Machine-learning estimates, not calculations

According to ML-HSE06, the 1NN complex of the C-on-O substitution with Fe on the Hf sublattice in m-HfO2 (remark: shallow levels aren't counted) has a thermodynamic +5/+4 level above the valence band of 1.65 eV.

At the ML-HSE06 level, the first-neighbour pair formed by substitutional In on the C site and the N interstitial in 4H-SiC shows a E_B (neutral) of 1.02 eV.